Calculated results with some random noise added

Task: estimate the approximate r2SCAN result for interstitial zinc (Znᵢ) diffusion in zircon-type ZrSiO₄ [I4₁/amd] (q=+2).
Answer: E_mig along [0 0 1] 0.13 eV